{"compound": "Nb2GeB", "space_group": "P63/mmc", "system": "neutral Nb vacancy, Nb-rich", "method": "ML-r²SCAN", "unrelaxed E_form [eV]": 4.5}
{"compound": "SiZr6Co2", "space_group": "Immm", "system": "neutral V(Co) defect, Co-rich growth conditions", "method": "ML-r²SCAN", "unrelaxed E_form [eV]": 1.3}
{"compound": "HfFeTe3", "space_group": "C2/m", "system": "neutral V(Fe) defect, Fe-rich growth conditions", "method": "ML-r²SCAN+rVV10", "unrelaxed E_form [eV]": 0.7}
{"compound": "Zn5CuIr2Mg2", "space_group": "P4/mbm", "system": "neutral V(Cu) defect, Cu-rich growth conditions", "method": "ML-r²SCAN", "unrelaxed E_form [eV]": 0.8}